formula	space group	system	theory	result
RbCu3Sc2Te5	Cmcm	at 300 K	ML-DFT (r2SCAN)	lattice thermal conductivity without isotope scattering 0.91 W m-1 K-1
monoclinic ordered Hf1.2Zr1.8N4	P2, monoclinic	at 300 kelvin	ML-DFT (r2SCAN)	lattice thermal conductivity without isotope scattering 6.4 W m-1 K-1
tetragonal Ac3H4N3Sr2	I4/mmm, tetragonal	at 300 kelvin	ML-DFT (r2SCAN)	lattice thermal conductivity without isotope scattering 3.5 W m-1 K-1
Cu2FeGeS4	Pmn21	at 300 K	ML-r²SCAN+rVV10	lattice thermal conductivity without isotope scattering 8.3 W m-1 K-1
rhombohedral potassium indium selenide KInSe2	R-3m, rhombohedral	-	ML-r²SCAN+rVV10	mean κ_lat at 300 K with no phonon–isotope scattering (r2SCAN phonon BTE) 2.27 W m-1 K-1
GeAgYS3	P21/m	at 300 K	ML-r²SCAN+rVV10	lattice thermal conductivity without isotope scattering 1.10 W m-1 K-1
FeCrV2O8	C2/m	at 300 K	ML-r²SCAN+U	lattice thermal conductivity without isotope scattering 9.0 W m-1 K-1
orthorhombic CdPRaSbSr	Cmc2_1, orthorhombic	-	ML-r²SCAN+rVV10	mean κ_lat at 300 K with no phonon–isotope scattering (r2SCAN phonon BTE) 1.56 W m-1 K-1
rhombohedral lanthanum thallium sulfide La3TlS6	R-3, rhombohedral	-	ML-r²SCAN+rVV10	mean κ_lat at 300 K with no phonon–isotope scattering (r2SCAN phonon BTE) 1.99 W m-1 K-1
rhombohedral lithium thallium niobium oxide Li6TlNbO6	R-3m, rhombohedral	at 300 kelvin	ML-DFT (r2SCAN)	lattice thermal conductivity without isotope scattering 3.4 W m-1 K-1
monoclinic CdCu2S2SiTe2	C2, monoclinic	-	ML-DFT (r2SCAN)	mean κ_lat at 300 K with no phonon–isotope scattering (r2SCAN phonon BTE) 3.6 W m-1 K-1
triclinic magnesium indium niobium oxide Mg2InNbO6	P1, triclinic	at 300 kelvin	ML-r²SCAN+U	lattice thermal conductivity without isotope scattering 6.8 W m-1 K-1
monoclinic lead oxide Pb2O3	P2_1/m, monoclinic	at 300 kelvin	ML-r²SCAN+rVV10	lattice thermal conductivity without isotope scattering 2.29 W m-1 K-1
tetragonal barium zinc fluoride BaZn2F6	P4_2/mnm, tetragonal	at 300 kelvin	ML-DFT (r2SCAN)	lattice thermal conductivity without isotope scattering 1.86 W m-1 K-1
trigonal lithium strontium sulfide Li2SrS2	P-3m1, trigonal	-	ML-r²SCAN+rVV10	mean κ_lat at 300 K with no phonon–isotope scattering (r2SCAN phonon BTE) 6.8 W m-1 K-1
monoclinic rubidium aluminum antimonide Rb6AlSb3	P2_1/m, monoclinic	at 300 kelvin	ML-r²SCAN+rVV10	lattice thermal conductivity without isotope scattering 0.42 W m-1 K-1